ML-r2SCAN+rVV10 predicts that the (110) surface plane of Al2BiS4 in P4/nnc (from the bulk band edges) has an ionization energy of 5.67 eV.

ML-hybrid DFT (HSE06) predicts that the (0001) surface of Ca4P2O9 in P-3c1 (from the bulk band edges) has an ionization energy of 4.45 eV.

ML-hybrid DFT (HSE06) predicts that the (011) surface plane of ordered InGa0.5Al0.5O3 in P-1 (from the bulk band edges) has an ionization energy of 7.85 eV.

ML-DFT (r2SCAN) predicts that the (001) surface of BiInN2 in Pnma (from the bulk band edges) has an ionization energy of 4.99 eV.

ML-hybrid DFT (HSE06) gives the (001) surface plane of RuSiTe in P21/c (from the bulk band edges) an ionization energy of 5.09 eV.

ML-DFT (r2SCAN) predicts that the (0001) surface plane of ordered Mg0.5Zn0.5Se0.5S0.5 in R3m (from the bulk band edges) has an ionization energy of 6.42 eV.

ML-hybrid DFT (HSE06) predicts that the (11-20) surface plane of Sr6TeO6F6 in R-3 (from the bulk band edges) has an ionization energy of 5.40 eV.

ML-DFT (r2SCAN) gives the (10-17) surface plane of CuSiO3 in R-3 (from the bulk band edges) an ionization energy of 6.84 eV.

ML-r2SCAN+rVV10 predicts that the (001) surface plane of GaInS3 in Cmc21 (from the bulk band edges) has an ionization energy of 6.79 eV.

ML-hybrid DFT (HSE06) predicts that the (010) surface plane of VFrO3 in Pbcm (from the bulk band edges) has an ionization energy of 7.30 eV.

ML-hybrid DFT (HSE06) gives the (100) surface plane of MoO3 in P212121 (from the bulk band edges) an ionization energy of 9.27 eV.

ML-hybrid DFT (HSE06) gives the (11-1) surface plane of Cs3BAs2 in C2/c (from the bulk band edges) an ionization energy of 2.98 eV.

ML-hybrid DFT (HSE06) gives the (211) surface plane of ordered Al0.5625In0.25Ga0.1875As in P-43m (from the bulk band edges) an ionization energy of 5.50 eV.

ML-hybrid DFT (HSE06) predicts that the (01-15) surface plane of AlNiAgCl6 in R3 (from the bulk band edges) has an ionization energy of 8.11 eV.

ML-DFT (r2SCAN) gives the (001) surface plane of Al2SiO4F2 in P1 (from the bulk band edges) an ionization energy of 10.23 eV.

ML-DFT (r2SCAN) gives the (100) surface plane of PtYF7 in P21 (from the bulk band edges) an ionization energy of 9.38 eV.

ML-hybrid DFT (HSE06) gives the (010) surface of La2SeGaO6 in P21/c (from the bulk band edges) an ionization energy of 5.49 eV.

ML-r2SCAN+U predicts that the (011) surface plane of SnNaF3 in Cmcm (from the bulk band edges) has an ionization energy of 6.19 eV.

ML-DFT (r2SCAN) predicts that the (010) surface plane of V2CuAg2SrO8 in P-1 (from the bulk band edges) has an ionization energy of 6.23 eV.

ML-hybrid DFT (HSE06) gives the (010) surface plane of ScGd3N4 in P2/c (from the bulk band edges) an ionization energy of 3.26 eV.

ML-r2SCAN+rVV10 gives the (11-2) surface plane of SrRa3As2O in C2 (from the bulk band edges) an ionization energy of 2.68 eV.

ML-hybrid DFT (HSE06) gives the (010) surface of LiAg23S8F8 in P1 (from the bulk band edges) an ionization energy of 6.39 eV.

ML-hybrid DFT (HSE06) predicts that the (0001) surface plane of La2Te3As10O21 in R-3m (from the bulk band edges) has an ionization energy of 6.18 eV.

ML-hybrid DFT (HSE06) predicts that the (0001) surface plane of V2Ta2CaO11 in R-3m (from the bulk band edges) has an ionization energy of 7.25 eV.